Estimates, from a fitted model

For each compound: ML-estimated Debye temperature [K]; ML-estimated bulk modulus [gigapascals]; ML-estimated formation enthalpy [eV per atom]
NbSi2Pd2 337, 184, -0.63
SrPd3Ge2 268, 99, -0.72
LaCoSi3 [I4mm] 457, 108, -0.66
Mg0.9Ag0.1Pd1.25Sn 268, 95, -0.63
CaMg(GeO3)2 519, 107, -2.60
Ni0.85V2Se3.8S0.2 279, 83, -0.77
Mo5Si0.22P2.78 448, 246, -0.51
Mn3Te6Sn2 151, 27.9, -0.39
GaSbRu4 290, 207, -0.03
Nb20.4P0.078Ru5.7Ge3.822 409, 224, -0.35
Cu3SnS2 255, 58, -0.28
Ni2GeCo 325, 195, -0.24
Ca3C3Br2 294, 42.7, -1.07
La2Ir2O7 391, 179, -2.30
As2PdPt 224, 149, -0.45
LaNi4Ge 319, 129, -0.47
CaCo3N 402, 141, -0.35
NdAs2Ge2 291, 72, -0.67
ZrTeS 218, 35.1, -1.40
LaGa13 285, 69, -0.21
YbCu4Pd 288, 123, -0.31
Ag7C3 227, 100, 0.68
Zr(GdSn)6 235, 65, -0.84
Eu2Re [P63/mmc] 142, 35.7, 0.03